ML-r2SCAN+rVV10 with HSE06 band edges predicts that the N_{Se} defect in CsTeSe3 [P2_1/c, monoclinic] (remark: further charges may be stable) has a (0/1-) charge transition level above the VBM of 0.23 eV.

ML-r2SCANh gives Pb2RuTiO6 [P4mm] an enthalpy of formation of -1.87 eV atom⁻¹.

ML-DFT-r2SCAN predicts that SnGePd2Rh2 [C2, monoclinic] has an average linear thermal expansion coefficient at 300 K of 11.3 ppm/°C.

ML-DFT-r2SCAN predicts that Cu5AuZn7 [Imm2, orthorhombic] has a plasma frequency ω_p of 6.08 eV.

ML-r2SCAN with HSE06 band edges gives a Ta2Se contact to Si(110), with segregated Zr (remark: this method failed a lab check) a Schottky barrier height for electrons of 0.33 eV.

ML-DFT-r2SCAN gives Rh3IrPt12 [P4/mmm, tetragonal] an enthalpy of formation of 0.02 eV atom⁻¹.

ML-r2SCAN+rVV10 gives Li2PbTeO6 [R3] a m_h* of 5.1 mₑ.

ML-DFT-r2SCAN gives the Vac_{S} (q = 0) defect in CuMg2AlS4 [I-42m, tetragonal] (S-rich) an E_f of 4.23 eV.

ML-HSE06 + spin-orbit coupling predicts that Al0.875Ga0.125P/Al0.75Ga0.25As on AlAs0.5625P0.4375(110) (remark: this method failed a lab check) has a valence-band offset (first layer minus the second layer) of -0.60 eV.

ML-DFT-r2SCAN predicts that the (11-1) surface of Ba3Ca2Sn2N6 [C2/c] (from the bulk band edges) has an ionization potential of 2.58 eV.

ML-DFT-HSE06 predicts that K6Si2O7 [P2_1/c, monoclinic] has an estimated bandgap energy of 5.15 eV.

ML-r2SCAN+rVV10 predicts that a single phosphorus impurity atom in antimony [R-3m, rhombohedral] has a dissolution energy from the elemental solute of 0.44 eV.

ML-DFT-HSE06 gives SnVBiO6 [P4_2nm, tetragonal] an estimated bandgap energy of 2.14 eV.

ML-DFT-r2SCAN gives a-Al0.79Mg0.21O0.88N0.34 (remark: a learned potential made the glass) a formation energy of -2.47 eV atom⁻¹.

ML-DFT-r2SCAN predicts that a (11-21)-oriented Sr2Pd12Ga7 surface [P-6, hexagonal] has a surface energy γ of 1.20 J m⁻².

ML-r2SCAN with HSE06 band edges gives As on O's site in Ba4Nb2TeO12 [R3m] (in the growth that favours it most) (remark: further charges may be stable) a formation energy (E_F = E_g/2) of 5.31 eV.

ML-r2SCAN+rVV10 predicts that C8H20BKO4 [P1, triclinic] has a bulk modulus of 11.8 GPa.

ML-r2SCAN+rVV10 gives the (010) face of (NO)(GaF4) [P2_12_12_1, orthorhombic] a surface energy γ of 0.49 J m⁻².

ML-r2SCAN+rVV10 with HSE06 band edges predicts that the Pb(001)/ZnO(11−20) interface has a Schottky barrier height for electrons of -0.06 eV.

ML-DFT-r2SCAN predicts that the (Ti_Cr + Cr_Ti) defect complex in Cr2TiO8 [C2/c, monoclinic] (charge: 0) has a swap energy ΔE_swap for two nearby atoms of 1.36 eV.

ML-RPBE predicts that a (0001)-oriented Sc4Mg3Al surface [R-3m, rhombohedral] has a ΔE_CO* (RPBE) of -2.41 eV.

ML-r2SCAN+rVV10 predicts that a-Ga44Te33S23 (remark: a learned potential made the glass) has a mass density (ρ) of 4.76 g cm⁻³.

ML-RPBE gives the (10-10) surface of Ta3AsSe2 [P-62m] a N adsorption energy (RPBE) of -1.64 eV.

ML-DFT-r2SCAN gives Zr4Mn3As8 [P-4m2, tetragonal] a bulk modulus of 101 GPa.